Estimated by a model fitted to DFT

crystal & theory & remark & result \\
\hline
MgB2(10-11) on CdZnTe2(100) [zincblende (110)] & surrogate r²SCAN+rVV10 & this method failed a lab check: work of separation & work of interfacial separation 0.88 J m-2 \\
Nb5Te4(100) on Cu3VS4(110) & surrogate r²SCAN+rVV10 & this method failed a lab check: work of separation & work of interfacial separation 0.59 J m-2 \\
P63/mmc Ho(10-10) on P63mc MoN(10-10) & surrogate r²SCAN+rVV10 & - & work of interfacial separation 3.86 J m-2 \\
In(001) on Ta2Si(101) & surrogate r²SCAN+rVV10 & - & work of interfacial separation 2.39 J m-2 \\
Im-3m Li(110) on Pnma Pt2Ge3(100) & surrogate r²SCAN+rVV10 & - & work of interfacial separation 2.4 J m-2 \\
Fd-3m C(100) on Fm-3m SrPo(100) & surrogate r²SCAN+rVV10 & - & work of interfacial separation 0.84 J m-2 \\
YGe3(010) on Li3N(11-20) & surrogate r²SCAN+rVV10 & this method failed a lab check: work of separation & work of interfacial separation 2.01 J m-2 \\
Ru(0001)/SrO-ended SrTiO3(001) & surrogate r²SCAN+rVV10 & this method failed a lab check: a work of adhesion's change between two substrates & work of separation (WoS) 0.88 J m-2 \\